Formula	Symmetry	Method	Remark	Result
Hf2Ta3Ti2ReIr12	Fm-3m	ML-DFT (PBEsol)	-	shear modulus 129 GPa
film of Ga4GeO8(001) (C2/m) on KSmS2(10-14) (R-3m)	-	ML-r2SCAN+rVV10 with HSE06 band edges	4f levels left out	valence-band edge of Ga4GeO8 above that of KSmS2 -2.27 eV